Predictions of a model fitted to DFT for real and hypothetical materials (not simulated directly).

| Formula | Theory | Remark | Result |
|---|---|---|---|
| amorphous silicon aluminum magnesium oxide (Al/(Si+Al+Mg) = 0.43, Mg/(Si+Al+Mg) = 0.08) | ML-HSE06 | a learned potential made the glass | predicted band gap E_g including band-tail states 5.60 eV |
| amorphous As-Ga-Te-S (33 at.% Ga, 11 at.% Te and 7 at.% S, balance As) | ML-r2SCAN+D3 | a learned potential made the glass | predicted bandgap without tail states 1.51 eV |
| amorphous As72Y25Ti3 oxide | ML-HSE06 | a learned potential made the glass | predicted band gap E_g including band-tail states 4.61 eV |
| amorphous SiTaON (27.4 at.% Si, 7.7 at.% Ta, 46.7 at.% O and 18.2 at.% N) | ML-r²SCAN | a learned potential made the glass | predicted band gap E_g including band-tail states 2.46 eV |